Calculated results with some random noise added

β-Ga2O3 (space group C2/m), 1NN complex of an extra O atom between lattice sites with S substituting for O | approximate HSE06 | energy released by the reaction S_O(0) + O_i(-2) → S_O–O_i(-2) -0.27 eV
wurtzite AlN, first-neighbour pair formed by Ga at a site normally held by Al and B on the Al sublattice | approximate HSE06 | binding energy of the neutral pair -0.42 eV
monoclinic ZrO2, Ga atom occupying a Zr site next to Ge at a Zr site | approximate HSE06 (remark: the host may rearrange around Ga_Zr–Ge_Zr(+2); the host may rearrange around Ga_Zr(+2)) | Fermi-level-dependent binding energy at the host's own trapped hole's level 0.06 eV
alpha-GaN, Li_Ga-H_i complex | approximate HSE06 | ε(+1/0) referenced to the valence band edge -0.44 eV